Surrogate-model predictions

hexagonal La2O3 (space group P-3m1), Zn on La's site next to interstitial vanadium (V, which isn't a vacancy) | ML-predicted HSE06 | complex binding energy (Zn_La[-1] + vanadium_i[+2] -> (Zn_La–vanadium_i)[+1], positive if bound): 1.3 eV
wurtzite AlN (space group P6_3mc), complex of the vanadium interstitial and B incorporated on the Al sublattice | ML-estimated DFT-HSE06 | binding energy (positive if they attract) (between neutral defects): 1.22 eV
Si2N2O (space group Cmc21), F at an O site next to a Li atom occupying a Si site | ML-estimated HSE06 (remark: shallow levels aren't counted) | distance of the +1/0 level below the conduction band: 6.01 eV
cubic Sc2O3 (space group Ia-3), tungsten atom occupying a scandium site beside niobium at a scandium site | ML-predicted HSE06 | binding energy with the Fermi level at mid-gap: -0.38 eV
hexagonal GaN, magnesium replacing a gallium atom beside hafnium at a gallium site | ML-HSE06 | reaction energy gain for Hf_Ga(+1) + Mg_Ga(-1) → Hf_Ga–Mg_Ga(0): 0.54 eV
zinc-blende SiGe (space group F-43m), Cu interstitial as a nearest neighbour of substitutional Au on the Si site, an ordered alloy | estimated HSE06 (remark: shallow levels aren't counted) | ε(-1/-2) referenced to the valence band edge: 1.07 eV
ferroelectric orthorhombic HfO2, Al on Hf's site next to interstitial N | ML-predicted HSE06 | binding energy for Al_Hf(-1) + N_i(+1) → Al_Hf–N_i(0): 1.06 eV
zinc-blende InP (space group F-43m), Be on In's site next to Li on In's site | ML-predicted HSE06 | binding energy of the neutral pair: 0.55 eV
wurtzite BeO, single Be vacancy directly beside the C_O substitutional defect | ML-estimated HSE06 (remark: shallow levels aren't counted) | transition level above valence band (+3/+2): 1.28 eV
Al2O3, interstitial N atoms [+1], θ-phase | estimated HSE06 | long-range migration barrier: 1.98 eV
zinc-blende GaAs (space group F-43m), complex of gallium substituting for arsenic and sodium in place of one gallium atom | surrogate HSE06 | pair binding energy at total charge +2: 1.58 eV
silicon, nearest-neighbor pair of Zn replacing a Si atom and a Mn_Si substitution | ML-estimated HSE06 (remark: shallow levels aren't counted) | +1/0 transition level relative to the CBM (downward): 0.97 eV
3C-SiC (space group F-43m), Ru in place of one Si atom beside Be in place of one Si atom | ML-predicted HSE06 | binding energy (positive if they attract) (between neutral defects): 2.84 eV
C, Zr interstitial with charge +1, diamond-cubic | ML-estimated r2SCAN | hopping barrier for long-range diffusion: 2.45 eV
monoclinic ZrO2 (space group P21/c), Be interstitial directly beside Ca on the Zr sublattice | ML-predicted HSE06 | neutral complex dissociation energy: 7.32 eV
bixbyite In2O3, Re-on-In substitution in the first coordination shell of the Hf_In substitutional defect | surrogate HSE06 (remark: shallow levels aren't counted) | transition level above valence band (+5/+4): 0.95 eV
cubic CeO2, Re occupying one Ce site and the Be-on-Ce substitution on neighbouring sites | ML-estimated HSE06 (remark: shallow levels aren't counted) | transition level above valence band (-2/-3): 3.41 eV
BN (space group P63/mmc), I migration by the interstitial mechanism, hexagonal, charge -1 | estimated r2SCAN | kinetic barrier to long-range diffusion: 0.3 eV
Hf0.5Zr0.5O2 in hafnia's polar orthorhombic form, with Hf and Zr in alternate (001) planes, one Li atom in place of a host Hf atom immediately neighbouring Ge on the Hf sublattice | ML-HSE06 (remark: shallow levels aren't counted) | energy of the -1/-3 transition above the valence band top: 1.77 eV
ZnO (space group P63mc), 0 state of Mo_i, wurtzite | estimated r2SCAN | long-range migration barrier: 1.18 eV
zinc-blende BAs, Ge_int carrying total charge 0 | ML-estimated r2SCAN | migration energy: 1.28 eV
YF3 (space group Pnma), Sb interstitial with charge -1, orthorhombic | surrogate r2SCAN | migration barrier: 0.61 eV
InGaZnO4 (space group P2/m), Sb-on-In substitution and Nb occupying one In site side by side, an ordered alloy | surrogate HSE06 (remark: shallow levels aren't counted) | ε(+4/+3) measured down from the conduction band edge: 0.14 eV
rutile (TiO2), Ga on Ti's site next to Sr on Ti's site | ML-predicted HSE06 | binding energy (positive if they attract) (between neutral defects): 0.64 eV